Learned estimates of DFT results for known or invented materials (not calculations)

## amorphous aluminum magnesium tellurium oxide (Al0.8Mg0.16Te0.04O1.44)
ML-r²SCAN results
remark: a learned potential made the glass
static dielectric constant: 9

## amorphous Hf40Ti30Si15Y15 oxide
ML-r²SCAN results
remark: a learned potential made the glass
static dielectric constant: 18

## amorphous silicon boron aluminum oxide (B/(Si+B+Al) = 0.35, Al/(Si+B+Al) = 0.09)
ML-r²SCAN results
remark: a learned potential made the glass
static dielectric constant: 3.8

## amorphous aluminum phosphorus oxide (Al0.88P0.12O1.62)
ML-r²SCAN results
remark: a learned potential made the glass
static dielectric constant: 8

## a-HfON (37.2 at.% Hf, 39.6 at.% O and 23.2 at.% N)
ML-r²SCAN results
remark: a learned potential made the glass
static dielectric constant: 24

## amorphous Al83Si12B5 oxynitride with 46% N
ML-r²SCAN results
remark: a learned potential made the glass
static dielectric constant: 9

## amorphous B51Zr27Ta22 oxide
ML-r²SCAN results
remark: a learned potential made the glass
static dielectric constant: 11

## amorphous N oxynitride with 59% N
ML-r²SCAN results
remark: a learned potential made the glass
static dielectric constant: 6.3

## amorphous Si80Al20 oxide
ML-r²SCAN results
remark: a learned potential made the glass
static dielectric constant: 4.3

## amorphous niobium titanium tantalum oxide (Ti/(Nb+Ti+Ta) = 0.19, Ta/(Nb+Ti+Ta) = 0.12)
ML-r²SCAN results
remark: a learned potential made the glass
static dielectric constant: 25

## amorphous Si66B14P13Hf7 oxide
ML-r²SCAN results
remark: a learned potential made the glass
static dielectric constant: 4.3

## a-Te-Se-Zr (38 at.% Se and 18 at.% Zr, balance Te)
ML-r²SCAN results
remark: a learned potential made the glass
static dielectric constant: 24

## a-As-Ge-Se-In (32 at.% Ge, 17 at.% Se and 15 at.% In, balance As)
ML-r²SCAN results
remark: a learned potential made the glass
static dielectric constant: 24

## amorphous Fe94Y6 oxide
ML-r²SCAN results
remark: a learned potential made the glass
static dielectric constant: 16

## amorphous aluminum boron calcium oxide (B/(Al+B+Ca) = 0.16, Ca/(Al+B+Ca) = 0.14)
ML-r²SCAN results
remark: a learned potential made the glass
static dielectric constant: 8

## amorphous hafnium silicon tantalum oxide (Si/(Hf+Si+Ta) = 0.22, Ta/(Hf+Si+Ta) = 0.18)
ML-r²SCAN results
remark: a learned potential made the glass
static dielectric constant: 14